Estimates, from a fitted model

For each compound: ML-estimated thermal conductivity [W/(m K)]; ML-estimated indentation hardness [gigapascals]; ML-estimated average atomic volume [Å³/atom]; ML-estimated Young's modulus [gigapascals]; ML-estimated Debye temperature θ_D [K]
Cd4GdAl3O10 = 2.47 7.4 12.5 135 410
Hf2CoO5 (Cmcm) = 3.98 9.7 12.3 201 420
VAs3 = 4.46 5.6 17.0 169 380
PbY = 22.8 1.50 28 83 210
RbCaCl3 (Pm-3m) = 1.64 0.433 30 32.8 240
KSb0.98Er0.02F4 = 0.92 0.99 17.2 28.0 220
ZnSn(AlO3)2 = 5.5 12.3 10.2 238 590
Ba3Y6IrSe12S2 = 0.97 2.86 26 75 240